To the reader: each result here is what a machine-learned model estimates the named functional would give, not a calculation or measurement. Some random noise has been added.

Question: For substitutional P on the O site directly beside one Sc atom in an interstitial position in β-Ga2O3, what is the complex binding energy (sum of the two neutral formation energies minus that of the neutral pair) in ML-estimated HSE06? Answer: 1.90 eV.
System: a defect pair in GaN with substitutional Cd on the Ga site next to C at a site normally held by Ga; functional: ML-estimated HSE06; association energy (energy released on pairing, with all species neutral): about 3.7 eV.
If you need the defect binding energy (pair and separate parts all uncharged, positive means bound) for Ti at an interstitial site adjacent to an interstitial Ni atom in SiC (F-43m), ML-estimated HSE06 gives 1.4 eV.
For a system consisting of the Sr-on-In substitution in the first coordination shell of the As vacancy in InGaAs2, the ML-estimated HSE06 pair dissociation energy (energy needed to split the neutral pair into isolated neutral defects) is 2.05 eV.
Using ML-estimated HSE06, we find that the defect binding energy (pair and separate parts all uncharged, positive means bound) for Re on the La sublattice paired with a single N interstitial at nearest-neighbour distance in La2O3 (P-3m1) is about 3.7 eV.
We report the ML-estimated HSE06 neutral-state binding energy for the nearest-neighbour pair of the C_i defect and interstitial Ag in hexagonal La2O3 as 4.0 eV.
We consider a single Br atom replacing N adjacent to an extra Fe atom between lattice sites in BN (P63/mmc), for which the ML-estimated HSE06 binding energy (neutral pair relative to its separate neutral parts, positive if bound) is 2.2 eV.
We report the ML-estimated HSE06 neutral binding energy (referenced to the two isolated neutral defects, positive if pairing is favoured) for one Ti atom in an interstitial position and Pt occupying one Zn site on neighbouring sites in ZnSe as 3.0 eV.
